Estimated by a model fitted to DFT

Formula  Method  Remark  Result
BaO-terminated cubic perovskite-structured barium titanate (001)/cadmium(0001) interface  estimated r²SCAN+rVV10  this method failed a lab check: a work of adhesion's change between two substrates  separation work 0.49 J/m^2
molybdenum(111) (Im-3m)/copper(II) sulfide (0001) (P6<sub>3</sub>/mmc)  estimated r²SCAN+rVV10  -  ideal work of separation (W<sub>sep</sub>) 3.31 J/m^2
vanadium dihydride (110) (Fm-3m)/germanium dioxide (110) (P4<sub>2</sub>/mnm)  estimated r²SCAN+rVV10  this method failed a lab check: work of separation  ideal work of separation (W<sub>sep</sub>) 1.87 J/m^2
LaCuO<sub>3</sub>(01-12) (R-3c)/carbon(100) (Fd-3m)  estimated r²SCAN+rVV10  this method failed a lab check: work of separation  ideal work of separation (W<sub>sep</sub>) 6.74 J/m^2
FeNi(101) (P4/mmm)/gallium nitride (10-10) (P6<sub>3</sub>mc)  estimated r²SCAN+rVV10  this method failed a lab check: work of separation  ideal work of separation (W<sub>sep</sub>) 2.43 J/m^2
Bi<sub>4</sub>Se<sub>3</sub>(0001) (R-3m)/nickel monosilicide (111) (Pnma)  estimated r²SCAN+rVV10  -  ideal work of separation (W<sub>sep</sub>) 1.32 J/m^2
FeSi-structured cobalt monosilicide (110)/zirconium(0001) interface  estimated r²SCAN+rVV10  this method has passed no lab check, and failed one on pairs that react  separation work 3.9 J/m^2
technetium(10-11) (P6<sub>3</sub>/mmc)/KSnAs(10-10) (P6<sub>3</sub>mc)  estimated r²SCAN+rVV10  this method failed a lab check: work of separation  ideal work of separation (W<sub>sep</sub>) 2.18 J/m^2
nickel antimonide (10-10) (P6<sub>3</sub>/mmc)/hafnium triselenide (001) (P2<sub>1</sub>/m)  estimated r²SCAN+rVV10  this method failed a lab check: work of separation  ideal work of separation (W<sub>sep</sub>) 0.35 J/m^2
LaGa<sub>2</sub>(10-12) (P6/mmm)/CuAl(11-2) (C2/m)  estimated r²SCAN+rVV10  -  ideal work of separation (W<sub>sep</sub>) 2.26 J/m^2
indium arsenide (111)A (F-43m)/gallium antimonide (111)A (F-43m)  estimated r²SCAN+rVV10  -  ideal work of separation (W<sub>sep</sub>) 1.53 J/m^2
zirconium(0001) (P6<sub>3</sub>/mmc)/lanthanum indate (100) (Pnma)  estimated r²SCAN+rVV10  this method failed a lab check: work of separation  ideal work of separation (W<sub>sep</sub>) 3.7 J/m^2
Pd<sub>4</sub>Se(100) (P-42<sub>1</sub>c)/HfRu(111) (Pm-3m)  estimated r²SCAN+rVV10  -  ideal work of separation (W<sub>sep</sub>) 4.9 J/m^2
nickel(II) sulfide (02-21) (R3m)/Zr<sub>9</sub>S<sub>2</sub>(101) (I4<sub>1</sub>/amd)  estimated r²SCAN+rVV10  -  ideal work of separation (W<sub>sep</sub>) 4.2 J/m^2
rock salt-structured potassium chloride (001)/silver(001) interface  estimated r²SCAN+rVV10  this method failed a lab check: a work of adhesion's change between two substrates  separation work 0.36 J/m^2
BiTi<sub>8</sub>O<sub>7</sub>(010) (Cmmm)/strontium sulfide (100) (Fm-3m)  estimated r²SCAN+rVV10  this method failed a lab check: work of separation  ideal work of separation (W<sub>sep</sub>) 0.69 J/m^2